- RbAuSe (space group Cmcm): ML-HSE06+D3 total (electronic + ionic) dielectric constant 7.0
- SrTm₆Ag₂S₁₁ (space group Pm), V_{Sr}×, Sr-rich: ML-r2SCAN+rVV10 defect formation enthalpy ΔHf 6.44 eV